Calculated results with some random noise added

{"compound": "monoclinic HfO2", "space_group": "P21/c", "system": "nearest-neighbor pair of Sc substituting for Hf and S substituting for O", "method": "approximate HSE06", "remark": "a level of S_O–Sc_Hf may be missing", "binding energy (positive if they attract) (S_O(0) + Sc_Hf(-1) → S_O–Sc_Hf(-1)) [eV]": 0.34}
{"compound": "α-Al2O3", "space_group": "R-3c", "system": "Zn substituting for Al immediately neighbouring the Ti-on-Al substitution", "method": "approximate HSE06", "binding energy of the +2 complex [eV]": -0.52}